# Predictions of a model fitted to DFT for known or invented materials (not first-principles results)

Compound & Functional & Remark & Band offset VBM(first layer) − VBM(second layer) [eV] \\
\hline
β-In0.5Ga1.5O3/β-Al0.25In0.25Ga1.5O3 on β-Al0.5In0.25Ga1.25O3(−201) & an ML model of a dielectric-dependent hybrid with spin–orbit coupling & this method failed a lab check & 0.19 \\
β-Ga$_{2}$O$_{3}$/β-(Al$_{x}$Ga$_{1-x}$)$_{2}$O$_{3}$ (x = 0.125) heterostructure, coherently strained to (001)-oriented β-Al$_{1.25}$Ga$_{0.75}$O$_{3}$ & an ML model of a dielectric-dependent hybrid with spin–orbit coupling & this method failed a lab check & 0.00 \\